Machine-learning estimates, not calculations

formula; space group; case; theory; reaction energy gain for Te_O(+2) + W_Hf(+2) → Te_O–W_Hf(+4) [eV]
monoclinic HfO2; P21/c; complex of Te at an O site and W at a Hf site; ML-estimated HSE06; -0.38